Machine-learning estimates, not calculations

monoclinic HfO2, complex of lutetium on the hafnium site and a Be_i interstitial by estimated HSE06 (remark: shallow levels aren't counted) => location of ε(+1/-1) above the valence band edge 4.59 eV
α-Al2O3, nearest-neighbour pair of Mg substituting for Al and the Fe interstitial by surrogate HSE06 => binding energy, neutral complex from neutral partners 5.02 eV
Si (Fd-3m), +2 state of diffusing Ti interstitials, diamond-cubic by surrogate HSE06 => hopping barrier for long-range diffusion 1.54 eV